Machine-learned estimates follow: all values approximate what the named method would give, and none is a calculation or measurement. Some random noise has been added.

According to ML-HSE06, the neutral-interstitial binding energy for an extra Mo atom between lattice sites added to a vacant site bordered by three B in substitutional positions in Si (Fd-3m) equals 3.87 eV.
Within the ML-HSE06 approximation, the binding energy (energy released when two neutral defects form a neutral pair) for the H interstitial as a nearest neighbour of the S vacancy in WS2 (P63/mmc) takes the value 2.33 eV.
For a layer of Au(111) on a substrate of rutile-type RuO2(110) with 5.1 atoms of F per square nanometre sandwiched between them (remark: not checked against measurements), the separation energy per unit area (after relaxation, impurity kept on the side that minimizes the energy) expected from ML-r2SCAN is 0.4 J/m².
Turning to a single P atom replacing Hf and one B atom in an interstitial position side by side in HfO2 (Pca21), the ML-HSE06 complex binding energy (sum of the two neutral formation energies minus that of the neutral pair) amounts to about 3.2 eV.
The ML-HSE06 result for the neutral-state binding energy of Mg on a host lattice site directly beside the Mo_i defect in germanium is about 1.8 eV.
Q: What is the ML-HSE06 pair binding energy for an extra Pd atom between lattice sites immediately neighbouring a single Sn atom replacing Si in SiGe (F-43m) (remark: all defects neutral)? A: about 0.27 eV.
